monoclinic LiRh2O3Cl [P2_1/m] by ML-r²SCAN+rVV10 (remark: without LO-TO splitting) => maximum zone-center phonon frequency (no LO-TO splitting) 629 cm^-1